| Formula | Symmetry | Theory | Predicted band gap [eV] |
|---|---|---|---|
| Li1 Rb2 Sb1 Se4 | I-4, No. 82 | ML-HSE06 | 2.37 |
| Ca3 I8 K2 | R-3m, No. 166 | ML-HSE06 | 4.95 |
| Ga3 O13 Si1 Tl3 Zn2 | C2, No. 5 | ML-PBE0 | 2.99 |
| Ga2 Li1 Na3 O11 Ti3 | Fmmm, No. 69 | ML-HSE06 | 4.40 |
| ZnInPS | Pmn21 | ML-HSE06 | 1.94 |
| Ca7 Li2 O43 Sb7 Ta7 | P2/m, No. 10 | ML-GW (G₀W₀@r²SCAN) | 5.24 |
| S4 Sn3 Sr1 | Pm, No. 6 | ML-HSE06 | 1.05 |
| C16H12F2O2S | P-1, No. 2 | ML-HSE06 | 3.96 |
| Sb2O3 (diantimony trioxide) | P4_2/nmc, No. 137 | ML-HSE06 | 3.08 |
| NH4Y(SO4)2·H2O | P2_1/c, No. 14 | ML-HSE06 | 7.63 |
| Y4B4O11F2 | C2/c | ML-HSE06 | 7.26 |
| Ba1 Mg5 O6 | C2/m, No. 12 | ML-PBE0 | 5.33 |
| CdMg3Te4 | P-43m | ML-G0W0 with spin-orbit coupling | 3.19 |
| SiSbNSe2 | P4/nmm | ML-HSE06 | 0.00 |
| In3 N2 Y7 | I4/mmm, No. 139 | ML-HSE06 | 0.00 |
| MoO2F2 | Fmm2 | ML-HSE06 | 4.31 |
| C11H16N6O6 | P-1 | ML-GW (G₀W₀@HSE06) | 5.63 |
| ReIn14Al16SnSb32 | P-42m | ML-HSE06 | 0.48 |
| Cd1 Mn1 O3 | R-3c, No. 167 | ML-HSE06 | 2.26 |
| Ag2Br2F | Pnma | ML-HSE06 | 0.00 |
| BiH21C6N3 | P2/c, No. 13 | ML-HSEsol | 3.21 |
| Cd1 Ni36 S40 Zn3 | P-1, No. 2 | ML-HSE06 | 0.99 |
| Ag3 Na1 Te4 | Pm-3n, No. 223 | ML-HSE06 | 0.00 |
| F5 Li1 Rb1 Sc1 | C2/c, No. 15 | ML-HSE06 | 9.09 |
| Br6 Cs1 K2 Pu1 | P2_1/c, No. 14 | ML-HSE06 | 3.63 |
| Be10 Bi5 N3 O30 Sb2 | P1, No. 1 | ML-HSE06 | 4.09 |
| As1 I3 Zn3 | Pm, No. 6 | ML-HSE06 | 2.40 |
| Cd3Te2S | Cmc21 | ML-DD-RSH-CAM with spin-orbit coupling | 1.86 |
| C1 La2 N2 Ru1 | Immm, No. 71 | ML-HSE06 | 0.00 |
| Br6 Cu1 K2 Pu1 | P-3m1, No. 164 | ML-HSE06 | 2.72 |
| C12H22Au2Cl6F4P2 | C2/m, No. 12 | ML-HSE06 | 4.31 |
| Se4 V3 | C2/m, No. 12 | ML-HSE06 | 0.68 |